Surrogate-model predictions for known or invented materials (not first-principles results).

ML-r²SCAN+rVV10 with HSE06 band edges predicts that Se on Si's site in Sr2SiSe4 (Ama2) (in the growth that favours it most) (remark: further charges may be stable) has a formation energy with Fermi level in mid gap of 1.9 eV.
ML-r2SCAN meta-GGA predicts that a (11-20)-oriented barium orthovanadate surface (R-3m) has a surface energy of 0.7 J/m².
ML-HSE06 hybrid DFT predicts that glassy aluminum tantalum calcium oxide (Ta/(Al+Ta+Ca) = 0.26, Ca/(Al+Ta+Ca) = 0.26) (remark: a learned potential made the glass) has an estimated gap with tail states of 5.2 eV.
ML-HSE06 hybrid DFT predicts that a (11-20)-oriented silver aluminate surface (R-3m) (from the bulk band edges) has an ionization potential of 5.8 eV.
ML-r²SCAN+rVV10 with HSE06 band edges predicts that tetragonal ZrO2(001) with an YIr2(100) overlayer (remark: this method failed a lab check) has an electron barrier of 1.4 eV.
ML-r²SCAN+U gives Ba2CuPuO6 (I4/m) a shear modulus of 45 GPa.
ML-r2SCAN meta-GGA predicts that CaSrNb2O7 (Immm) (remark: without LO-TO splitting) has a top optical phonon of 875 cm⁻¹.
ML-r2SCAN meta-GGA predicts that the (110) surface of Sr14Nb6O29 (P1) (from the bulk band edges) has an ionization potential of 4.4 eV.
ML-r²SCAN+rVV10 gives glassy tellurium silicon lanthanum oxide (Si/(Te+Si+La) = 0.27, La/(Te+Si+La) = 0.23) (remark: a learned potential made the glass) a Young's modulus of 52 GPa.
ML-r²SCAN+U gives Cd4Cr3O10 (I4/mmm) (remark: without LO-TO splitting) a top optical phonon of 688 cm⁻¹.
ML-r2SCAN meta-GGA gives amorphous Ta85Zr6Al4Mg5 oxide (remark: a learned potential made the glass) a static dielectric constant of 18.
ML-r2SCAN meta-GGA predicts that Ba3ScAl3Zn4Ge7 (R3m) has a bulk modulus of 59 GPa.
ML-HSE06 hybrid DFT gives CaAg2GeTe4 (I-42m) an electronic permittivity of 7.6.
ML-r2SCAN meta-GGA gives a (10-11)-oriented AgGe12Bi6O6N6 surface (P-62m) an adsorption energy of F by r2SCAN of -1.1 eV.
ML-r2SCAN meta-GGA predicts that glassy silicon lanthanum tantalum titanium oxide (La/(Si+La+Ta+Ti) = 0.33, Ta/(Si+La+Ta+Ti) = 0.17, Ti/(Si+La+Ta+Ti) = 0.06) (remark: a learned potential made the glass) has a formation energy of -3.2 eV/atom.
ML-r²SCAN+rVV10 predicts that Pd2(ScF4)F3 (Pnma) has a hole mass of 8 m_e.
ML-r2SCAN meta-GGA gives a-SiO2/a-HfO2 (oxide layer: 75% Te + 25% Be) (remark: a learned potential made the glass; this method failed a lab check; the HfO2 is largely crystalline) a threshold shift of -0.71 V.
ML-r²SCAN+rVV10 with HSE06 band edges gives a silicon-on-sulfur antisite in Si5Se2S8 (Ibam) (optimal growth conditions for forming the defect) (remark: further charges may be stable) a formation energy with Fermi level in mid gap of 3.2 eV.
ML-r2SCAN meta-GGA predicts that La2Mg7NbAg15 (Cmcm) has an energy of formation of -0.1 eV per atom.
ML-RPBE gives a (0001)-oriented Ca2Bi2Te9Pd3Pb surface (R-3m) an adsorption energy of OH by RPBE of 0.7 eV.
ML-r2SCAN meta-GGA gives Gd2MnPd8Pt6 (R-3) a plasma frequency of 3.2 eV.
ML-r²SCAN+rVV10 gives HgTiI6 (P-31c) a shear modulus of 7 GPa.
ML-r²SCAN+rVV10 predicts that glassy Ti-Hf-O (cation ratio Ti:Hf = 57:43) (remark: a learned potential made the glass) has a formation energy of -3.5 eV/atom.
ML-r²SCAN+rVV10 with HSE06 band edges gives Fm-3m Co2MnSn(110) on R-3 Ba2BiSbO6(0001) (remark: this method failed a lab check) an electron barrier of 1.3 eV.
ML-r²SCAN+rVV10 with HSE06 band edges predicts that praseodymium replacing cadmium in CdZnTe2 (Cm) (optimal growth conditions for forming the defect) (remark: further charges may be stable) has a formation energy with Fermi level in mid gap of 1.5 eV.
ML-r²SCAN+rVV10 predicts that amorphous Ta91Si5Ge4 oxide (remark: a learned potential made the glass) has a formation energy of -3.0 eV/atom.
ML-r2SCAN meta-GGA gives BaU2S5 (P2_1/c) a hole mass of 8 m_e.
ML-r2SCAN meta-GGA predicts that Li4AlSbO6 (C2) has an electronic permittivity of 3.2.
ML-r2SCAN meta-GGA predicts that Na2ZnSiC2 (I-42d) has an electronic permittivity by r2SCAN of 7.1.
ML-r2SCAN meta-GGA predicts that glassy SiYBON (24.6 at.% Si, 7.6 at.% Y, 5.7 at.% B, 48.5 at.% O and 13.7 at.% N) (remark: a learned potential made the glass) has a static dielectric constant of 7.5.
ML-HSE06 hybrid DFT gives a (110)-oriented Ti2NbCr3O11 surface (P4_2nm) (from the bulk band edges) an ionization potential of 7.5 eV.
ML-r²SCAN+rVV10 predicts that ScAl3Te6 (R-3m) (remark: without LO-TO splitting) has a top optical phonon of 391 cm⁻¹.